Properties predicted by machine learning (not first-principles results).

Rb₂NiSe₃ in P2₁/m, #11 | ML-r²SCAN | hole effective mass m_h*: 4 m_e